Properties predicted by machine learning for known or invented materials (not calculations).

When RhSb on amorphous ZrO2 is calculated with ML-r²SCAN (remark: a learned potential made the glass; this method failed a lab check), the eWF is 4.73 eV.

We ran ML-r²SCAN on the a-ZrO2–crystalline Au3Ta interface (remark: a learned potential made the glass; this method failed a lab check) and found that its eWF is 4.24 eV.

When the a-ZrO2–Cu3Al interface is calculated with ML-r²SCAN (remark: a learned potential made the glass; this method failed a lab check), the eWF is 3.96 eV.

We ran ML-r²SCAN on the a-Al2O3–crystalline V3MoN4 interface (remark: a learned potential made the glass; this method failed a lab check) and found that its eWF is 3.81 eV.